Neural-network predictions for possibly hypothetical materials (not first-principles results):

Q: What does ML-r2SCAN and r2SCAN+rVV10 give for Ca1 Sb2 Sr2 in Ibam, #72?
A: The static dielectric constant is 16.3.

Task: estimate the ML-r2SCAN+rVV10 with HSE06 band edges result for YPtSb(110) on LaScO3(001).
Answer: valence offset (film less substrate) 3.86 eV

Task: estimate the ML-DFT-HSE06 result for Al4 Mg1 O7 in Pmn2_1, #31.
Answer: formation energy -3.04 eV/atom

Q: What does ML-r2SCAN+rVV10 give for a (112) slab of Au3 Cs2 Cu1 K1 Rb2 in P4/mmm, #123?
A: The work function is 1.94 eV.

Q: What does ML-DFT-r2SCAN give for a (201) slab of ordered Ca0.25Sr0.75Se in Cmmm, #65?
A: The ionization potential is 4.73 eV.

Task: estimate the ML-r2SCAN+rVV10 result for Br9 Fr3 Sb2 in P-62m, #189.
Answer: hole mass 1.03 m_e

Q: What does ML-DFT-HSE06 give for HfGeBr6 in R3?
A: The estimated band gap is 3.65 eV.

Q: What does ML-DFT-r2SCAN give for amorphous SiO2/HfO2 with a mixed-oxide dipole layer (75% Nd, 25% Y) (remark: a learned potential made the glass; this method failed a lab check; the HfO2 is largely crystalline)?
A: The threshold shift is -0.545 V.

Task: estimate the ML-HSE06 + SOC result for the ZnxCd1−xSe (x = 0.6875)/ZnxCd1−xSe (x = 0.75) interface on Zn0.75Cd0.25Se(001) (remark: this method failed a lab check).
Answer: hole barrier from the first layer into the second 0.01 eV

Task: estimate the ML-DFT-r2SCAN result for VO in Cmcm.
Answer: mean lattice thermal conductivity with one isotope of each element at 300 K by the Boltzmann equation in r2SCAN 46 W/(m K)

Task: estimate the ML-DFT-r2SCAN result for a (001) slab of As4 Fe3 Na12 Nd1 in Cmmm, #65.
Answer: surface energy 0.27 J/m2

Task: estimate the ML-r2SCAN+rVV10 result for the IrTe2/ML MoSi2N4 junction.
Answer: unrelaxed work of separation 0.29 J/m²

Task: estimate the ML-r2SCAN+rVV10 result for amorphous Nb16.9P9.2Al3.6O70.4 (remark: a learned potential made the glass).
Answer: formation energy -2.74 eV/atom

Q: What does an ML model of a dielectric-dependent hybrid + SOC give for the La0.5Bi0.5Al0.75Sc0.25O3/BaTiO3 interface on KTaO3(001) (remark: this method failed a lab check)?
A: The electron barrier from the first layer into the second is -1.19 eV.

Q: What does ML-DFT-r2SCAN give for BaLuAuSe3 in Cmcm?
A: The bulk modulus is 50.9 GPa.

Q: What does ML-DFT-r2SCAN give for prilocaine in P-1, #2?
A: The mean lattice thermal conductivity with one isotope of each element at 300 K by the Boltzmann equation in r2SCAN is 1.58 W/(m K).